These calculated values have been blurred a little, so none is exact

MgO (Fm-3m), vacancy of Mg next to a vacancy of Mg | approximate HSE06 hybrid DFT (remark: v_Mg–v_Mg(-4) may not be converged) | (3-/4-) thermodynamic transition level above the valence band edge 2.5 eV
cubic Y2O3, nearest-neighbor N(O)–Al(Y) pair | approximate HSE06 hybrid DFT | (4+/3+) thermodynamic transition level above the valence band edge 1.31 eV
anatase TiO2 (I41/amd), vacancy of O next to a vacancy of Ti | approximate HSE06 hybrid DFT (remark: the host may rearrange around v_O–v_Ti(+1)) | (+/2-) thermodynamic transition level above the valence band edge 1.65 eV
HfO2 (Pca2_1, No. 29), nearest-neighbor O(i)–Ti(Hf) pair | approximate HSE06 hybrid DFT | (2-/3-) thermodynamic transition level above the valence band edge 4.16 eV
monoclinic ZrO2, Si(Zr) center | approximate HSE06 hybrid DFT (remark: some electrons of Si_Zr(-2) may be the host's own) | (-/2-) thermodynamic transition level above the valence band edge 4.67 eV
zincite (ZnO), nearest-neighbor V(O)–S(O) pair | approximate HSE06 hybrid DFT | (2+/0) thermodynamic transition level above the valence band edge 1.27 eV
beta-Ga2O3 (C2/m), F on O's site next to Li on Ga's site | approximate HSE06 hybrid DFT | (0/-) thermodynamic transition level above the valence band edge 1.49 eV
bixbyite In2O3 (Ia-3), Mg on In's site next to a vacancy of In | approximate HSE06 hybrid DFT (remark: Mg_In–v_In(+2) can rearrange into a lower defect; the host may rearrange around Mg_In–v_In(+2); the host may rearrange around Mg_In–v_In(+1)) | (2+/+) thermodynamic transition level above the valence band edge 0.41 eV
BN (F-43m), Mg on B's site next to a vacancy of B | approximate HSE06 hybrid DFT (remark: Mg_B–v_B(-4) may not be converged; Mg_B–v_B can rearrange into a lower defect) | (3-/4-) thermodynamic transition level above the valence band edge 5.24 eV
cubic Sc2O3 (Ia-3, No. 206), nearest-neighbor F(O)–Al(Sc) pair | approximate HSE06 hybrid DFT | (0/-) thermodynamic transition level above the valence band edge 4.99 eV
antiferrodistortive SrTiO3, nearest-neighbor Mg(Ti)–Al(Ti) pair | approximate HSE06 hybrid DFT (remark: sensitive to the host's soft mode; the perfect host can distort, which the reference lacks; the host may rearrange around Al_Ti–Mg_Ti(0)) | (0/-) thermodynamic transition level above the valence band edge 0.6 eV
4H-SiC (P6_3mc, No. 186), nearest-neighbor O(C)–B(C) pair | approximate HSE06 hybrid DFT | (+/0) thermodynamic transition level above the valence band edge 2.82 eV
beta-Si3N4, nearest-neighbor P(Si)–O(N) pair | approximate HSE06 hybrid DFT (remark: some electrons of O_N–P_Si(-4) may be the host's own; O_N–P_Si(-4) may not be converged) | (2-/4-) thermodynamic transition level above the valence band edge 5.77 eV
wurtzite AlN (P63mc), Si on Al's site next to Si on Al's site | approximate HSE06 hybrid DFT (remark: at or just beyond a band edge in HSE06) | (0/2-) thermodynamic transition level above the valence band edge 6.49 eV
Cu2O (Pn-3m, No. 224), nearest-neighbor H(i)–Zn(Cu) pair | approximate HSE06 hybrid DFT | (+/0) thermodynamic transition level above the valence band edge 0.82 eV
ordered Hf0.5Zr0.5O2 (Pc, No. 7), nearest-neighbor Sr(Hf)–Ga(Hf) pair, ordered alloy phase | approximate HSE06 hybrid DFT (remark: the host may rearrange around Ga_Hf–Sr_Hf(-1)) | (-/3-) thermodynamic transition level above the valence band edge 2.5 eV
sapphire (Al2O3), nearest-neighbor Ca(Al)–C(Al) pair | approximate HSE06 hybrid DFT (remark: the host may rearrange around C_Al–Ca_Al(+2)) | (3+/2+) thermodynamic transition level above the valence band edge 0.26 eV
hexagonal La2O3 (P-3m1, No. 164), nearest-neighbor Y(La)–Al(La) pair | approximate HSE06 hybrid DFT | (0/-) thermodynamic transition level above the valence band edge 4.66 eV
InGaZnO4 (P2/m, No. 10), nearest-neighbor H(i)–Al(Zn) pair, ordered alloy phase | approximate HSE06 hybrid DFT (remark: at or just beyond a band edge in HSE06) | (2+/0) thermodynamic transition level above the valence band edge 2.98 eV
alpha-quartz SiO2 (P3221), F on O's site next to a vacancy of Si | approximate HSE06 hybrid DFT (remark: F_O–v_Si(-3) may not be converged) | (2-/3-) thermodynamic transition level above the valence band edge 5.02 eV
2H-WSe2 (P63/mmc), vacancy of Se next to interstitial H | approximate HSE06 hybrid DFT | (+/0) thermodynamic transition level above the valence band edge 1.24 eV
diamond cubic Si (Fd-3m, No. 227), nearest-neighbor Sn(Si)–Se(Si) pair | approximate HSE06 hybrid DFT | (2+/+) thermodynamic transition level above the valence band edge 0.21 eV
α-quartz GeO2 (P3_121, No. 152), nearest-neighbor Y(Ge)–N(O) pair | approximate HSE06 hybrid DFT (remark: N_O–Y_Ge can rearrange into a lower defect; the host may rearrange around N_O–Y_Ge(+1); the host may rearrange around N_O–Y_Ge(+2)) | (2+/+) thermodynamic transition level above the valence band edge 2.07 eV
zincblende ZnSe (F-43m, No. 216), nearest-neighbor V(Se)–Al(Zn) pair | approximate HSE06 hybrid DFT (remark: the host may rearrange around Al_Zn–v_Se(-1)) | (+/-) thermodynamic transition level above the valence band edge 1.91 eV